# Machine-learning estimates for possibly hypothetical materials

Zr2Ni on Ge(110)
functional: ML-r2SCAN
energy per unit interface area: -0.59 J/m^2

GaN(0001) with an Y$_{2}$C overlayer
functional: ML-r²SCAN with HSE06 band edges
remark: this method failed a lab check
E$_{c}$ − E$_{F}$ at the interface: 0.87 eV